Machine-learning estimates, not calculations

ML-HSE06 predicts that one B atom in place of a host Si atom next to the Sb_C substitutional defect in 4H-SiC has an association energy for B_Si(0) + Sb_C(+1) → B_Si–Sb_C(+1) of 2.26 eV.
ML-HSE06 gives Zr on the Al sublattice in the first coordination shell of the O-on-N substitution in wurtzite AlN (remark: shallow levels aren't counted) a 0/-1 charge-state transition energy above the VBM of 4.83 eV.
estimated HSE06 predicts that the B_Ga-Li_Ga complex in cubic GaAs has a binding energy of the -1 complex of 0.14 eV.
estimated r2SCAN gives the Cr interstitial in charge state +2 in TiO2 (rutile) a kinetic barrier to long-range diffusion of 1.45 eV.